Surrogate-model predictions

- monoclinic ZrO2, Hf at a site normally held by Zr and a single C atom replacing Zr on neighbouring sites: ML-HSE06 association energy for C_Zr(-2) + Hf_Zr(0) → C_Zr–Hf_Zr(-2) 0.08 eV
- Si2N2O, interstitial Te atom with charge 0, orthorhombic: estimated r2SCAN migration barrier 0.76 eV
- zinc-blende GaAs (space group F-43m), W occupying one Ga site with a single N interstitial as its nearest neighbour: ML-HSE06 binding energy (positive if they attract) (W_Ga(+1) + N_i(0) → W_Ga–N_i(+1)) 1.11 eV
- hexagonal La2O3 (space group P-3m1), extra O atom between lattice sites in the first coordination shell of C substituting for O: surrogate HSE06 (remark: shallow levels aren't counted) 0/-2 thermodynamic level (from VBM) 3.59 eV